Rough figures, taken from calculations and perturbed at random.

When O interstitial migration in ordered In0.5Ga0.5As (P-4m2, No. 115, ordered zinc-blende, q=0) is treated with approximate r2SCAN, the migration barrier within the (0 0 1) plane is 1.58 eV.
Within approximate r2SCAN, the energy barrier for migration along [0 0 1] for Fe interstitial migration in silicon nitride (Si3N4) (P63/m, No. 176, β-phase, q=+1, unpaired electrons: 3) comes to 0.17 eV.
With exchange and correlation described by approximate HSE06, the migration barrier for 3D percolation for Al interstitial migration in zinc selenide (ZnSe) (F-43m, No. 216, zinc-blende, q=+1) is 0.6 eV.
What does approximate HSE06 give for the migration barrier within the (0 0 1) plane of vacancy-assisted diffusion of substitutional N on O sites in beryllium oxide (BeO) (P63mc, No. 186, wurtzite, q=+1)? 2.78 eV.
Density functional theory with approximate HSE06 puts the migration barrier for 3D percolation for Cr interstitial migration in zinc telluride (ZnTe) (F-43m, No. 216, zinc-blende, q=+1, unpaired electrons: 5) at about 0.31 eV.
Entry for Ta interstitial migration in alumina (Al2O3) (C2/m, No. 12, θ-phase, q=+2, unpaired electrons: 1): approximate HSE06 energy barrier for migration along [0 0 1] = about 2.1 eV.
Using approximate r2SCAN, we find that the migration barrier for 3D percolation for Si interstitial migration in YAG (Y3Al5O12) (Ia-3d, No. 230, garnet, q=+2) (remark: 1 of the search's elastic bands or relaxations gave no result, which could hide a lower path; In r2SCAN a form with the displaced host atom further from the guest, or the host further rearranged, lies up to 0.4 eV below the lowest compact form) is about 1.18 eV.
For a system consisting of Ru interstitial migration in zinc telluride (ZnTe) (F-43m, No. 216, zinc-blende, q=0, unpaired electrons: 2) (remark: The search reached its limit of time before it had tried every likely hop, so a lower path is likelier than usual), the approximate r2SCAN migration barrier for 3D percolation is 1.20 eV.
The short answer is that the approximate r2SCAN migration barrier within the (0 0 1) plane for Ge interstitial migration in aluminum nitride (AlN) (P63mc, No. 186, wurtzite, q=+4) (remark: In r2SCAN a form with the displaced host atom further from the guest, or the host further rearranged, lies up to 0.5 eV below the lowest compact form) is about 2.38 eV.
We consider La migration by the vacancy mechanism in Al2O3 (C2/m, θ-phase, on Al's site, paired with a vacancy of Al, charge -3) (remark: The r2SCAN search in the smaller supercell gave a path whose top lies 0.3 eV above this path's highest saddle in that same cell), for which the approximate r2SCAN energy barrier for migration along [0 1 0] is about 2.86 eV.
The approximate r2SCAN migration barrier for 3D percolation for vacancy-assisted diffusion of substitutional Sc on Ga sites in gallium phosphide (GaP) (F-43m, No. 216, zinc-blende, q=-3) is about 2.41 eV.
The approximate r2SCAN result for the energy barrier for migration along [0 0 1] of B interstitial migration in germanium dioxide (GeO2) (P42/mnm, No. 136, rutile, q=+3) is about 0.84 eV.
For reference, the approximate r2SCAN migration barrier for 3D percolation for Zr interstitial migration in gallium antimonide (GaSb) (F-43m, No. 216, zinc-blende, q=+2, unpaired electrons: 2) (remark: If the spin changes on the way, to 0 unpaired electrons, the barrier in r2SCAN could be as low as 1.59 eV) is 1.9 eV.
Estimated migration barrier for 3D percolation for P migration by the interstitial mechanism in Cu2O (Pn-3m, cuprite, charge -1) (remark: 1 of the search's elastic bands or relaxations gave no result, which could hide a lower path; In r2SCAN the search met a form with two or more host atoms on other elements' sites, 1.6 eV under the path's top; The lowest form's or the saddle's largest moves, in the smaller cell and then in HSE06, add up to over 0.8 Å, so HSE06's value is less sure) (approximate r2SCAN): about 1.6 eV.
For Mn interstitial migration in yttrium oxyfluoride (YOF) (R-3m, No. 166, rhombohedral, q=+2, unpaired electrons: 5) (remark: In r2SCAN the search met a form with two or more host atoms on other elements' sites, 2.6 eV under the path's top), approximate HSE06 gives the migration barrier within the (0 0 1) plane as 2.9 eV.
As for As interstitial migration in indium oxide (In2O3) (Ia-3, No. 206, bixbyite, q=+5) (remark: r2SCAN's barrier changed by -0.31 eV from the smaller supercell to the larger, so it may not be converged in the cell's size; In r2SCAN a form with the displaced host atom further from the guest, or the host further rearranged, lies up to 0.2 eV below the lowest compact form), the migration barrier for 3D percolation with approximate r2SCAN comes out at about 1.56 eV.
